Crystal	Space group	Functional	Universal anisotropy index
Hf1 Nb2 Pd1 Sc4	No. 35	ML-DFT-r2SCAN	0.36
Au3 Fe4 Ga1	No. 71	ML-DFT-r2SCAN	3.0